Machine-learned estimates follow: all values approximate what the named method would give, and none is a calculation or measurement. Some random noise has been added.

Our ML-predicted r2SCAN+rVV10 estimate of the interfacial work of separation (both surfaces relaxed, impurity retained by the one that binds it more strongly) for Mo2C(101) covered first with N impurities at 9.4e14 cm⁻² and then with Pd(111) (remark: this method has passed no lab check, and failed one on pairs that react) is about 2.2 J/m².
The ML-predicted r²SCAN data give the segregation energy (energy change on moving the dopant from inside the semiconductor to its most stable interface site) for an extra Au atom between lattice sites placed at the AuCu-on-Si(100) interface (remark: an idealized interface) as -1.5 eV.
Applied to a barium atom occupying an aluminum lattice site neighboring a phosphorus atom occupying an aluminum lattice site in zinc-blende aluminum arsenide (F-43m), ML-predicted HSE gives the binding energy (positive if they attract) (between neutral defects) as 2.10 eV.
The predicted segregation energy per atom (most stable interface position minus a position inside the semiconductor) for the C interstitial at the boundary between Ge(111) and a film of Gd5Si3 (relaxed from COD 1533596) (remark: an idealized interface), using ML-predicted r²SCAN, is -3.39 eV.
Note that the ML-predicted r²SCAN segregation energy (dopant energy at the best interface site minus that inside the semiconductor) for the Nb_i defect at the RhGe/Si(100) interface (remark: an idealized interface) is about -2.5 eV.
This section concerns a film of Ir(111) on Pt-terminated PtCoO2(0001) with 10.4 atoms/nm² of F at the interface (remark: this method has passed no lab check, and failed one on pairs that react), whose relaxed work of separation (cost per unit area of detaching the film, with the impurity on the more favourable face) in ML-predicted r2SCAN+rVV10 is 2.1 J/m².
[ML-predicted HSE] The Eb for neutral pair from neutral constituents (isolated defects minus complex) for a Ba–Ta defect pair (Ba_{In}–Ta_{Ga}) in CuAu-type In₀.₅Ga₀.₅As (ordered alloy structure) is 1.40 eV.
Note on Nb in an interstitial position adjacent to vanadium in an interstitial position in wurtzite OZn: pairing energy for neutral defects (positive means attraction) with ML-predicted HSE is about 1.0 eV.
ML-predicted r²SCAN | a single Zn atom replacing Si at the interface of SiGe(110) with an overlayer of Pt2Si (remark: an idealized interface) | segregation energy per dopant atom | -0.16 eV
Next is one P atom in place of a host Si atom placed at the HfW2-on-Si(110) interface (remark: an idealized interface), where ML-predicted r²SCAN puts the segregation energy per atom (most stable interface position minus a position inside the semiconductor) at about -1.3 eV.
